{"formula": "ZnSc2O4 spinel", "xc": "ML-DD-r2SCANH", "predicted band gap [eV]": 6.00}
{"formula": "β-Al1.5In0.5O3/β-AlIn0.25Ga0.75O3 on β-Al1.5Ga0.5O3(−201)", "xc": "an ML model of a dielectric-dependent hybrid with spin–orbit coupling", "remark": "this method failed a lab check", "ΔEc (second layer relative to the first layer) [eV]": -0.31}